Surrogate-model predictions

| crystal | theory | remark | work of separation W_sep [J/m2] |
|---|---|---|---|
| F-43m TmNiSb (110)/I-42d silver aluminum telluride (101) junction | ML-estimated r²SCAN+rVV10 | - | 1.2 |
| Pt3Sn (111)/4H-type silicon carbide (11−20) interface | ML-estimated r²SCAN+rVV10 | this method failed its lab check | 3.3 |
| P6_3/mmc SrCuAs (11-20)/P-3m1 GST (0001) junction | ML-estimated r²SCAN+rVV10 | - | 0.7 |
| P-62m tantalum nitride (10-10)/Fm-3m cobalt disilicide (110) junction | ML-estimated r²SCAN+rVV10 | - | 3.7 |
| Amm2 BaTiO3(010) on P-3m1 SrMg2As2(0001) | ML-estimated r²SCAN+rVV10 | - | 1 |
| I-42d zinc cyanamide (110)/C2/m AlWO4 (20-1) junction | ML-estimated r²SCAN+rVV10 | - | 1 |
| Fm-3m terbium arsenide (100)/Pm-3m NdZn (100) junction | ML-estimated r²SCAN+rVV10 | - | 2.1 |
| Fd-3m NdMg2(111) on R-3c Al2O3(01-12) | ML-estimated r²SCAN+rVV10 | this method failed a lab check: work of separation | 1.7 |
| P6_3/mmc zirconium (10-11)/Pmmn ruthenium diboride (001) junction | ML-estimated r²SCAN+rVV10 | - | 5.1 |
| Fd-3m MgCu2 (111)/C2/m Pt3Si (11-1) junction | ML-estimated r²SCAN+rVV10 | - | 3.5 |
| Fm-3m vanadium dihydride (110)/P6_3/mmc BaAgSb (10-10) junction | ML-estimated r²SCAN+rVV10 | this method failed a lab check: work of separation | 0.9 |
| I222 Ag2BaSnSe4 (010)/Fm-3m lithium sulfide (111) junction | ML-estimated r²SCAN+rVV10 | - | 0.2 |